Estimates for ideal, clean interfaces

formula  method  remark  work of separation [J/m²]
HoMg (110)/perovskite CaSnO3 (100)  ML-r2SCAN+rVV10  this method failed a lab check: work of separation  3.25
ZrRu (110)/GdGaO3 (100)  ML-r2SCAN+rVV10  this method failed a lab check: work of separation  2.36
La(111) on Mo2N(100) (anti-anatase structure)  ML-r2SCAN+rVV10  this method has passed no lab check, and failed one on pairs that react  2.56
WN (10-12)/Zr3Te (100)  ML-r2SCAN+rVV10  -  3.82
Sc2C (01-11)/RbHoS2 (10-11)  ML-r2SCAN+rVV10  this method failed a lab check: work of separation  1.21
Pd4Se (001)/CaMoO4 (001)  ML-r2SCAN+rVV10  this method failed a lab check: work of separation  1.06
P63/mcm Sc5Si3(10-10) on Cmcm La3TaO7(001)  ML-r2SCAN+rVV10  this method failed a lab check: work of separation  2.14
NbGa3 (001)/SrRuO3 (100)  ML-r2SCAN+rVV10  -  2.49
TaB2 (10-11)/BaH2 (100)  ML-r2SCAN+rVV10  this method failed a lab check: work of separation  1.68
Ti3AlN (110)/LaInO3 (110)  ML-r2SCAN+rVV10  this method failed a lab check: work of separation  3.4
P63/mmc Lu(0001) on F-43m SiC(111)B  ML-r2SCAN+rVV10  this method failed a lab check: work of separation  4.36
TiIr3 (111)/HfMo2 (111)  ML-r2SCAN+rVV10  -  5.91
Gd2BiO2 (101)/Ba4As2O (101)  ML-r2SCAN+rVV10  this method failed a lab check: work of separation  1.14
ZnTe (111)B/Se (10-10)  ML-r2SCAN+rVV10  -  0.27
CrSb (0001)/HoTl (100)  ML-r2SCAN+rVV10  -  2.53
Cr5B3 (001)/Ba4Sb2O (001)  ML-r2SCAN+rVV10  this method failed a lab check: work of separation  1.84
La (111) bonded to VSi-terminated A15-type V3Si (001)  ML-r2SCAN+rVV10  this method has passed no lab check, and failed one on pairs that react  3.03
NiSi2 (110)/Zr2Se (100)  ML-r2SCAN+rVV10  -  1.69
ThSe (100)/Pb2OClF (111)  ML-r2SCAN+rVV10  this method failed a lab check: work of separation  1.07
HfB2 (10-11)/Ga4GeO8 (20-1)  ML-r2SCAN+rVV10  this method failed a lab check: work of separation  1.17
Cmcm ScGe(001) on Fm-3m K2Pt(110)  ML-r2SCAN+rVV10  this method failed a lab check: work of separation  1.36
Gd2BiO2 (001)/BaMoO3 (110)  ML-r2SCAN+rVV10  -  2.17
NbGa3 (101)/ScSi (010)  ML-r2SCAN+rVV10  -  2.22
Zr5Te4 (100)/CaAg (001)  ML-r2SCAN+rVV10  -  0.9